Task: estimate the ML-r2SCAN result for the amorphous ZrO2–Si3Pt interface (remark: a learned potential made the glass).
Answer: ideal work of separation with unrelaxed surfaces 2.25 J m-2

Task: estimate the ML-r2SCAN result for rhombohedral Al8 Mg1 Rh6 in R-3.
Answer: estimated band gap 0.00 eV

Q: What does ML-HSE06 give for monoclinic Gd1 Hg5 Na1 O12 Sr5 in P2_1/m?
A: The estimated band gap is 3.51 eV.

Q: What does ML-r2SCAN give for triclinic B1 Ge6 Ni16 P1 Pt16 Si24 in P1?
A: The estimated band gap is 0.00 eV.

Q: What does ML-HSE06 give for Rb5Li15Am12O32 in P-6m2?
A: The estimated band gap is 0.14 eV.

Task: estimate the ML-r²SCAN+rVV10 result for tetragonal ordered Cd0.75Mg0.25Se in I4_1cd (at a temperature of 300 K).
Answer: monoisotopic lattice thermal conductivity 3.5 W m-1 K-1

Q: What does ML-r²SCAN+rVV10 give for the (110) monoclinic Ce2 K2 S6 U1 surface in C2/m?
A: The ionization potential is 3.49 eV.

Task: estimate the ML-HSE06 result for orthorhombic C1 F1 N3 Y2 in Cmmm.
Answer: estimated band gap 2.96 eV

Q: What does ML-HSE06 give for MnThI6 in P2/c?
A: The estimated band gap is 3.09 eV.

Task: estimate the ML-DD-RSH-CAM result for niobium on the uranium site (Nb(U)) in rhombohedral O12 Tm6 U1 in R-3 (remark: further charges may be stable; 4f levels left out).
Answer: E(0/+) - E_VBM 1.68 eV

Task: estimate the ML-r²SCAN with HSE06 band edges result for a Hf5Si3/diamond(100) Schottky junction (remark: this method failed a lab check).
Answer: φBn 3.96 eV

Task: estimate the ML-r²SCAN+rVV10 result for triclinic ordered Na2MgHgSiSe0.5S4.5 in P-1 (temperature: 300).
Answer: direction-averaged phonon thermal conductivity of the isotopically pure crystal at 300 K from the Boltzmann transport equation with r2SCAN 0.53 W m-1 K-1

Q: What does ML-r²SCAN with HSE06 band edges give for Nb3Au2 on ZnO(0001) (remark: this method failed a lab check)?
A: The φBn is -0.69 eV.

Q: What does ML-r²SCAN+rVV10 with HSE06 band edges give for rhombohedral NdAlO3(10-14) covered by cubic InP(110), fit 2 (remark: 4f levels left out)?
A: The valence band lineup (InP measured from NdAlO3) is 2.86 eV.

Task: estimate the ML-r2SCAN result for tetragonal Cu2 In1 Sr5 in I4/mcm.
Answer: compression modulus 23.9 GPa

Q: What does ML-HSE06 give for RbSe(NH2)3 in C2/c?
A: The high-frequency dielectric constant ε∞ is 2.82.

Q: What does an ML model of the study of adsorption in HSE06 (starting from r²SCAN's structures) give for the (20-1) surface of GaAl3O6 in C2/m?
A: The E_ads(H) from HSE06 is 1.52 eV.

Q: What does an ML model of a dielectric-dependent hybrid + SOC give for the junction between β-AlGaO3 and β-(InxGa1−x)2O3 (x = 0.125) grown on β-Sc2O3(−201) (remark: this method failed a lab check)?
A: The valence band lineup (β-AlGaO3 measured from β-In0.25Ga1.75O3) is -0.24 eV.

Task: estimate the ML-HSE06 result for monoclinic K2 Pu1 Se3 in C2/m.
Answer: estimated band gap 1.24 eV

Task: estimate the ML-r2SCAN result for a neutral vacant sulfur site (Va(S)) in cubic ordered Ga1.5Al0.5S3 in Ia-3 (S-rich regime).
Answer: formation energy 2.09 eV

Q: What does ML-r2SCAN give for orthorhombic Ge1 Li2 Mg1 Se1 Te3 in Pna2_1?
A: The compression modulus is 28.3 GPa.

Q: What does ML-r2SCAN give for Zr2SiGaC2 in P-4m2?
A: The compression modulus is 168 GPa.

Task: estimate the ML-r2SCAN result for the (301) tetragonal B2 Ti2 W1 surface in P4/mbm.
Answer: E_vac − EF 4.01 eV

Q: What does ML-r²SCAN+rVV10 with HSE06 band edges give for the orthorhombic Pd2B(101)/defect chalcopyrite ZnAl2Te4(100) interface (remark: this method failed a lab check)?
A: The φBn is 1.51 eV.